At the ML-r2SCAN+rVV10 level, a neutral Na vacancy in Na6InSb3 (P21/m) (Na-rich) shows a ΔEf of 1.26 eV.
At the ML-r²SCAN level, a neutral Te vacancy in LuScSbTe (Pmma) (Te-rich) shows a ΔEf of 4.08 eV.
At the ML-r2SCAN+rVV10 level, a neutral Na vacancy in KNaZrSe3 (C2/c) (Na-rich) shows a ΔEf of 3.29 eV.
According to ML-r2SCAN+U, a neutral missing Hf atom in CoHfF6 (#148) (μ_Hf at the Hf-rich limit) has a ΔEf of 15.91 eV.